Estimates, from a fitted model

The ML-estimated bulk modulus K of C2/m Sb6S5 equals 38 GPa.
Specification: ML-estimated compression modulus of PPdZn (P-62m), 120 GPa
EuH5N2Na4O7S exhibits an ML-estimated bulk modulus of 42.3 GPa.
Students should remember that Hg3Ge6Al2S18 has an ML-estimated bulk modulus of 28.1 GPa.
The room-temperature ML-estimated incompressibility for O9Sc2W3 is approximately 182 GPa.
ZnAl4O7 (space group C2/c) -> ML-estimated bulk modulus: 290 GPa
By comparison, the ML-estimated bulk modulus of IrO3Tl2 is 85 GPa.
Cd2Mo3N (RT): ML-estimated bulk modulus = 195 gigapascals
CoCrSb3 has a room-temperature ML-estimated incompressibility of 90 gigapascals.
# room-temperature ML-estimated bulk modulus for AuGa2Rb3
value = '28.2 GPa'
Note that the room-temperature ML-estimated bulk modulus of CoFNiRu is 248 GPa.